In place of calculations or measurements, all entries below give a machine-learned model's estimate of what the named method would yield. Some random noise has been added.

The association energy (energy released on pairing, with all species neutral) obtained with surrogate HSE06 for a single P vacancy adjacent to Cr at an interstitial site in zinc-blende InP is 2.0 eV.
With surrogate HSE06, the neutral-state binding energy for O substituting for Se and a single Sr atom replacing W on neighbouring sites in monolayer WSe2 is 1.2 eV.
Density functional theory with surrogate HSE06 puts the total binding energy (neutral cluster relative to all its separate neutral parts, positive if bound) for a vacancy decorated with one Bi and two Ge on adjacent substitutional sites in Si at about 3.31 eV.
Within surrogate r2SCAN, the relaxed separation energy per unit area for a layer of Ag(111) on a substrate of LaOBr(001) (matlockite structure) with 8.2 atoms of Ti per square nanometre sandwiched between them (remark: not checked against measurements) comes to about 0.77 J/m2.
Our surrogate HSE06 estimate of the pairwise binding energy for Mn substituting for Si and an interstitial H atom on neighbouring sites in SiGe, ordered as zinc blende (the real alloy is random) (remark: all defects neutral) is 2.3 eV.
The table lists the surrogate HSE06 interstitial binding energy (relative to the existing neutral cluster and a distant neutral interstitial, positive if bound) for the defect in Ge made by adding the Li interstitial to a vacancy with three P on neighbouring lattice sites as 2.48 eV.
Next is an overlayer of RuAl(110) on WC-ended W2C(110) (ζ-Fe2N structure) with 0.83 ML of N at the buried interface (remark: not checked against measurements), where surrogate r2SCAN puts the relaxed separation energy per unit area at about 2.5 J/m2.
Surrogate HSE06 predicts the attachment energy (one extra neutral interstitial joining a neutral cluster, positive if bound) for the complex formed when interstitial B joins a vacancy decorated with three B on adjacent substitutional sites in Si (Fd-3m) to be 5.12 eV.
